Estimates from a network trained on simulations (not calculations).

| compound | symmetry | case | theory | lattice thermal conductivity κ<sub>L</sub> [W/m·K] |
|---|---|---|---|---|
| Si2VO4(PO4) | I-4m2 | at 300 K | ML-r²SCAN | 7.8 |
| BaZr<sub>2</sub>O<sub>5</sub> | C2/c, #15 | at 300 K | ML-r²SCAN | 1.99 |